Neural-network predictions for possibly hypothetical materials

## RuBa$_{5}$KBO$_{2}$ (Pmc2$_{1}$)
ML-HSE06 results
estimated bandgap: 0.00 eV

## Rb3Y2Br9 (P63/mmc)
ML-HSE06 results
estimated bandgap: 4.77 eV

## Ca2HgF6 (P-31m)
ML-G0W0 with spin-orbit coupling results
estimated bandgap: 6.72 eV

## HgGeSiO$_{5}$ (C2/c)
ML-HSE06 results
estimated bandgap: 3.36 eV

## NaOH·H$_{2}$O (Pbca)
ML-HSE06 results
estimated bandgap: 6.25 eV

## KTmZrSe4 (P21/c)
ML-HSE06 results
remark: 4f levels left out
estimated bandgap: 1.77 eV

## Y5Bi4Sb (I4/m)
ML-HSE06 results
estimated bandgap: 0.00 eV

## BeCaI$_{4}$ (P2$_{1}$/c)
ML-HSE06 results
estimated bandgap: 4.64 eV

## Bi$_{2}$PdBa$_{3}$ (Pnma)
ML-HSE06 results
estimated bandgap: 0.46 eV

## Y$_{8}$SrBa$_{3}$Sb$_{6}$P$_{2}$ (P$\bar{4}$m2)
ML-HSE06 results
estimated bandgap: 0.00 eV

## Sr4Hf3Si(BO3)8 (R-3)
ML-HSE06 results
estimated bandgap: 6.98 eV

## Mg$_{2}$Rh$_{5}$Si$_{2}$Ga (R32)
ML-HSE06 results
estimated bandgap: 0.00 eV

## sodium tetrathiotantalate (C2/c)
ML-HSE06 results
estimated bandgap: 3.44 eV

## Zr$_{3}$Ra$_{5}$Ge$_{7}$TeO$_{28}$ (P2/m)
ML-DD-r2SCANH with spin-orbit coupling results
estimated bandgap: 5.79 eV

## ZnLiRbTe$_{2}$ (I$\bar{4}$m2)
ML-HSE06 results
estimated bandgap: 2.41 eV

## CaZrTiO$_{4}$·H$_{2}$O (Cc)
ML-G0W0 with spin-orbit coupling results
estimated bandgap: 4.06 eV

## NaLi$_{2}$Al$_{2}$O$_{6}$Bi (Cmc2$_{1}$)
ML-HSE06 results
estimated bandgap: 4.57 eV

## Co$_{5}$AgO$_{8}$ (I$\bar{4}$m2)
ML-HSE06 results
estimated bandgap: 2.31 eV

## GaIrRuTa (F$\bar{4}$3m)
ML-HSE06 results
estimated bandgap: 0.00 eV

## Na$_{3}$SbTe$_{3}$ (P2$_{1}$3)
ML-HSE06 results
estimated bandgap: 2.10 eV

## Co$_{3}$La$_{2}$ZrO$_{9}$ (P3m1)
ML-HSE06 results
estimated bandgap: 0.63 eV

## Co$_{2}$Nb$_{6}$MnTe$_{18}$ (I4mm)
ML-HSE06 results
estimated bandgap: 0.00 eV

## K$_{5}$H$_{4}$Br (R$\bar{3}$m)
ML-HSE06 results
estimated bandgap: 4.54 eV

## TaTlF$_{6}$ (R$\bar{3}$)
ML-HSE06 results
estimated bandgap: 6.42 eV

## Bi$_{2}$HgK$_{4}$ (R$\bar{3}$m)
ML-HSE06 results
estimated bandgap: 0.92 eV

## Cs3HBrCl (P21/m)
ML-HSE06 results
estimated bandgap: 4.09 eV

## InYO$_{2}$ (R3m)
ML-HSE06 results
estimated bandgap: 1.45 eV

## AlSb$_{3}$O$_{14}$P$_{2}$ (P$\bar{3}$m1)
ML-DD-RSH-CAM with spin-orbit coupling results
estimated bandgap: 6.64 eV

## SrMg3Ti2Tc2O12 (P21)
ML-HSE06 results
estimated bandgap: 2.56 eV

## TiThHfN$_{4}$ (P1)
ML-HSE06 results
estimated bandgap: 1.76 eV

## ScSb$_{7}$Se$_{8}$S$_{4}$ (C2/m)
ML-HSE06 results
estimated bandgap: 1.17 eV

## Ti$_{9}$Mg$_{6}$N$_{16}$ (P2)
ML-HSE06 results
estimated bandgap: 1.14 eV